Approximate values from a learned model (not simulated directly)

| Formula | Method | Remark | Schottky barrier to the conduction band [eV] |
|---|---|---|---|
| rhombohedral LiTaO3 (11-20) with a rhombohedral PtCoO2 (01-12) overlayer | ML-r2SCAN+rVV10 with HSE06 band edges | this method failed a lab check | 1.85 |
| rhombohedral GeSb2Te4 (0001) with a hexagonal WN (0001) overlayer | ML-r2SCAN+rVV10 with HSE06 band edges | this method failed a lab check | -0.07 |
| P-62m Yb3Si5(10-10) on I41/a CaMoO4(101) | ML-r2SCAN+rVV10 with HSE06 band edges | this method failed a lab check | 0.43 |
| cubic Th3P4 (110) with a cubic PrCd (100) overlayer | ML-r2SCAN+rVV10 with HSE06 band edges | this method failed a lab check; 4f levels left out | -0.31 |
| orthorhombic SrIn2O4 (001) with a hexagonal Ti (0001) overlayer | ML-r2SCAN+rVV10 with HSE06 band edges | this method failed a lab check | -0.16 |
| orthorhombic MoO3 (100) with a cubic CoGa (110) overlayer | ML-r2SCAN+rVV10 with HSE06 band edges | this method failed a lab check | 0.22 |
| orthorhombic SrSiO3 (001) with a cubic TiN (100) overlayer | ML-r2SCAN+rVV10 with HSE06 band edges | this method failed a lab check | 1.05 |
| P-3m1 PtSe2(0001) on I-42m Cu2ZnSiTe4(001) | ML-r2SCAN+rVV10 with HSE06 band edges | this method failed a lab check | 0.75 |